Machine-learning estimates, not calculations

film of trigonal Sm$_2$O$_2$S (0001) on monoclinic Te$_2$O$_5$ (001) by estimated r2SCAN+rVV10 => work of separation W$_{sep}$ 1 J/m^2